## PbAg electrode on a-Al₂O₃
ML-r²SCAN results
remark: a learned potential made the glass
unrelaxed W_sep: 0.25 J m⁻²

## MgTi₂O₂(PO₄)₂ (P2₁/c, #14)
ML-r²SCAN results
optical dielectric constant: 3.55

## K₂La₂Ag(BO₃)₃ (Ima2, #46)
ML-r²SCAN results
modulus of elasticity in shear: 34.4 GPa

## BaRuRh (P4/nmm, #129)
ML-r²SCAN results
bulk elastic modulus: 36.0 GPa

## Pd6AlBi (P4/mmm)
ML-r²SCAN results
predicted electronic band gap: 0.00 eV

## monolayer Bi2Te3 on Nb(100)
ML-r²SCAN+rVV10 results
unrelaxed work of adhesion: 4.19 J m⁻²

## C₉H₁₅NO₇S (Pc, #7)
ML-HSE results
predicted electronic band gap: 5.61 eV

## silver(111) in contact with ζ-Fe2N-type ditungsten carbide (111)
ML-r²SCAN+rVV10 results
remark: this method failed a lab check
work of separation: 2.42 J m⁻²

## Li₂MnNpS₄ (P2/m, #10), neutral point defect V_{S}, S-rich growth conditions
ML-r²SCAN results
E_form: 3.42 eV

## CaZnF₄(112)/palladium(111) interface
ML-r²SCAN+rVV10 results
remark: this method failed a lab check
work of separation: 1.03 J m⁻²

## lithium(100)/TmAu(111) interface
ML-r²SCAN+rVV10 results
remark: this method failed a lab check
work of separation: 1.73 J m⁻²

## B₂SeS (P3m1, #156), S and B on each other's sites, charge: 0
ML-r²SCAN+rVV10 results
E_f (close antisite pair): 5.91 eV

## In₀.₂₅Ga₀.₇₅As₀.₃₁₂₅Sb₀.₆₈₇₅/zinc selenide heterojunction, strained to InP (001)
ML-HSE06 + spin-orbit coupling results
remark: this method failed a lab check
VBO (first layer − the second layer): 1.44 eV

## Y₂MoAg (P4₂/mmc, #131), (301) face
ML-r²SCAN results
WF: 3.17 eV

## IrCo2Sn (P42/mnm)
ML-r²SCAN+rVV10 results
bulk elastic modulus: 193 GPa

## LiDy2YAg2Se6 (C2/m), Cr on Y's site
ML-HSE results
remark: further charges may be stable; 4f levels left out
(0/−1) acceptor level above the valence band: 0.75 eV